ML-r2SCAN+rVV10 with HSE06 band edges predicts that Amm2 KNbO3(010) on F-43m BN(110) has a valence-band offset (film minus the substrate) of -1.97 eV.

ML-r2SCAN+rVV10 gives P-3m1 CaMg2Sb2(0001) on Fm-3m Rh(100) (remark: this method failed a lab check) an ideal work of separation of 2.75 J m-2.

ML-r2SCAN+rVV10 with HSE06 band edges gives Y(10$\bar{1}$0)/ML SnSe (remark: this method failed a lab check) an electron barrier height of 0.66 eV.

ML-PBE0 gives F$_{3}$Na$_{2}$O$_{8}$Ra$_{2}$Rb$_{3}$Ta$_{2}$ (C2/m) a ΔE$_{f}$ of -2.76 eV atom⁻¹.